Estimated by a model fitted to DFT

| Formula | Theory | Remark | Interfacial work of separation [J/m²] |
|---|---|---|---|
| rock salt-type ScN(001) with a Na(110) overlayer | surrogate r2SCAN+rVV10 | this method failed its lab check | 0.53 |
| P4/mbm Nb3B2(110) with an I4/m Nb21S8(100) overlayer | surrogate r2SCAN+rVV10 | - | 4.17 |
| Pnma Cr3C(011) on P63/mmc Nb2GaC(0001) | surrogate r2SCAN+rVV10 | - | 5.2 |
| F-43m LuNiSb(110) on R-3m CsICl2(10-11) | surrogate r2SCAN+rVV10 | - | 2.07 |
| Pm-3m CsCl(100) with a F-43m ZnSe(110) overlayer | surrogate r2SCAN+rVV10 | - | 0.51 |
| Cmcm LaRh(001) with a P63/mmc Re(0001) overlayer | surrogate r2SCAN+rVV10 | - | 2.96 |
| CuAl2-type Ni2B(101) with a Ni(001) overlayer | surrogate r2SCAN+rVV10 | this method has passed no lab check, and failed one on pairs that react | 4.69 |
| R-3m GeSb2Te4(0001) on Pna21 ZnSiN2(010) | surrogate r2SCAN+rVV10 | - | 0.45 |
| Im-3m Ta(110) with an I41/amd Mo2N(001) overlayer | surrogate r2SCAN+rVV10 | - | 4.6 |
| Fm-3m CaTe(100) with a P63/mmc Cr2AlC(0001) overlayer | surrogate r2SCAN+rVV10 | this method failed a lab check: work of separation | 1.39 |
| Pm-3m PrHg(110) with a P63/mmc Mo2GaC(10-10) overlayer | surrogate r2SCAN+rVV10 | - | 2.02 |
| P63/m Nb3S4(10-10) with a Pm-3m VTc(110) overlayer | surrogate r2SCAN+rVV10 | - | 2.38 |
| Pm-3m LaAlO3(110) with a Pnnm Zr2Se(100) overlayer | surrogate r2SCAN+rVV10 | this method failed a lab check: work of separation | 1.21 |
| Fm-3m K2O(111) with a Fddd TiGe2(111) overlayer | surrogate r2SCAN+rVV10 | this method failed a lab check: work of separation | 0.57 |
| Pm-3m SrTl(100) on Fd-3m LaRh2(100) | surrogate r2SCAN+rVV10 | - | 2.23 |
| B-type pentoxide-type Ta2O5(110) with an Al(111) overlayer | surrogate r2SCAN+rVV10 | this method failed a lab check: a work of adhesion's change between two substrates | 1.19 |
| P4mm PbTiO3(100) with a P6/mmm TaB2(10-11) overlayer | surrogate r2SCAN+rVV10 | this method failed a lab check: work of separation | 1.51 |
| P-3m1 SrZn2As2(0001) on I-42d CdSnAs2(110) | surrogate r2SCAN+rVV10 | - | 0.64 |
| P42/mnm SnO2(100) with a P-3m1 Co2AlSi2(11-20) overlayer | surrogate r2SCAN+rVV10 | this method failed a lab check: work of separation | 2.29 |
| P63/m Nb3Te4(10-10) on Fm-3m Cs2ZrCl6(110) | surrogate r2SCAN+rVV10 | this method failed a lab check: work of separation | 0.57 |
| R-3m LaCuO2(11-20) with a Fm-3m HfC(100) overlayer | surrogate r2SCAN+rVV10 | this method failed a lab check: work of separation | 1.34 |
| Fm-3m BaSe(100) with a Cmcm Fe3Al2Si4(001) overlayer | surrogate r2SCAN+rVV10 | this method failed a lab check: work of separation | 0.99 |
| Pmc21 AlInN2(010) [wurtzite (10-10)] with a P63/mmc AuSn(10-10) overlayer | surrogate r2SCAN+rVV10 | this method failed a lab check: work of separation | 1.86 |
| Pm-3m Pd3Sn(100) on P-3m1 La2O3(0001) | surrogate r2SCAN+rVV10 | this method failed a lab check: work of separation | 1.14 |